Estimated by a model fitted to DFT

## rhombohedral LaAlO3 (R-3c), W_La-Zn_Al pair
ML-predicted HSE06 results
binding energy (positive if they attract) (Fermi level at the conduction band's bottom): -0.04 eV

## rutile SnO2 (P42/mnm), As on Sn's site next to Ca on Sn's site
ML-estimated HSE06 results
binding energy (positive if they attract) (Fermi level at the valence band's top): 0.41 eV